Learned estimates of DFT results.

We ran ML-r2SCAN+rVV10 on P-4m2 AlGaAs2(100) [zincblende (110)] on Pnma IrGe(001) (remark: this method failed a lab check) and found that its ideal work of separation (W_sep) is 1.73 J/m2.